All results below come from a machine-learned surrogate that estimates what the named method would give; none is a calculation or measurement. Some random noise has been added.

Using surrogate DFT (r2SCAN), we find that the separation energy per unit area (after relaxation, impurity kept on the side that minimizes the energy) for the Na(110)/TiO2-terminated cubic perovskite-structured SrTiO3(001) interface with S at a coverage of 1.00 ML (remark: not checked against measurements) is 1.16 J/m².
The surrogate DFT (r2SCAN) value of the relaxed adhesion energy (work per area to split the interface, minimized over which surface keeps the impurity) for Mo(110)/N-terminated ε-Fe2N-structured Ta2N(11-21) with Cl at a dose of 5.9e14 cm^-2 between film and substrate (remark: not checked against measurements) is 0.1 J/m².
Note on Nb(110) on HfO2(-111) (baddeleyite type) with F at a dose of 4.6e14 cm^-2 where the two meet (remark: this method failed a lab check: a work of adhesion's change between two substrates): separation energy per unit area (after relaxation, impurity kept on the side that minimizes the energy) with surrogate r²SCAN+rVV10 is about 1.46 J/m².
For Li(110) on N-terminated ε-Fe2N-structured Ta2N(-12-11) with 2.0 atoms/nm² of S trapped beneath the film (remark: this method has passed no lab check, and failed one on pairs that react), the relaxed separation energy per unit area at the surrogate r²SCAN+rVV10 level of theory is 2.1 J/m².
Applied to rock salt-structured VN(110) covered first with P impurities at 4.2e14 cm⁻² and then with Cr(110) (remark: not checked against measurements), surrogate DFT (r2SCAN) gives the relaxed separation energy per unit area as about 1.90 J/m².
Within the surrogate r²SCAN+rVV10 approximation, the work of separation (relaxed, with the impurity staying on whichever surface gives the lower energy) for Sb(0001)/ruthenium diboride-structured RuB2(110) with 1.3e15 atoms/cm² of C between film and substrate (remark: this method has passed no lab check, and failed one on pairs that react) takes the value 0.7 J/m².
What does surrogate r²SCAN+rVV10 give for the relaxed work of separation of an interface holding Cl at an areal density of 10.6 nm^-2 between In(101) and ZrO2(001) (tetragonal zirconia type) (remark: this method failed a lab check: a work of adhesion's change between two substrates)? 0.7 J/m².
Based on surrogate r²SCAN+rVV10, the relaxed separation work for the Ir(111)-on-In2O3(0001) (corundum type) interface carrying Mn at an areal density of 2.5 nm^-2 (remark: this method failed a lab check: a work of adhesion's change between two substrates) is estimated at 2.57 J/m².
Surrogate DFT (r2SCAN) relaxed separation work for Al2O3(0001) (corundum type) covered first with S at an areal density of 10.2 nm^-2 and then with Ir(001) (remark: not checked against measurements): about 0.25 J/m².
Surrogate DFT (r2SCAN) predicts the film-substrate work of separation (including relaxation, with the impurity remaining on the surface where it is more stable) for the NiAl(110)/tungsten carbide-structured MoC(10-10) boundary decorated with 9.5 atoms of N per square nanometre (remark: not checked against measurements) to be about 1.9 J/m².
The entry for the NiAl(110)/α-MoB-structured WB(110) interface after the addition of a sheet density of 4.5e14 Cr atoms per cm² (remark: this method has passed no lab check, and failed one on pairs that react) records the surrogate r²SCAN+rVV10 relaxed film-substrate work of separation as 3.73 J/m².
Question: For an overlayer of In(101) on MnP-structured NiSi(011) with C at 1.00 monolayer coverage at the buried interface (remark: this method has passed no lab check, and failed one on pairs that react), what is the relaxed adhesion energy (work per area to split the interface, minimized over which surface keeps the impurity) in surrogate r²SCAN+rVV10? Answer: 1.0 J/m².
Note that the surrogate DFT (r2SCAN) work of adhesion (energy per area to part the interface into relaxed surfaces, leaving the impurity where the energy is lower) for an interface holding C at a dose of 1.3e15 cm^-2 between Bi(0001) and B-type pentoxide-structured Nb2O5(111) (remark: not checked against measurements) is 0.0 J/m².
The surrogate r²SCAN+rVV10 result for the relaxed film-substrate work of separation of RuAl(110) deposited over 5.3 atoms/nm² of Si on Hf-terminated orthorhombic perovskite-structured SrHfO3(101) (remark: this method failed a lab check: a work of adhesion's change between two substrates) is 2.0 J/m².
In the case of an overlayer of Sn(100) on anti-anatase-structured Mo2N(101) with S at 0.25 monolayer coverage at the buried interface (remark: not checked against measurements), the work of separation from surrogate DFT (r2SCAN) is about 0.6 J/m².
Entry for In(101) on Al-terminated 211 MAX-structured V2AlC(0001) with 9.3e14 atoms/cm² of Mn trapped beneath the film (remark: this method has passed no lab check, and failed one on pairs that react): surrogate r²SCAN+rVV10 relaxed interfacial work of separation = 2.6 J/m².
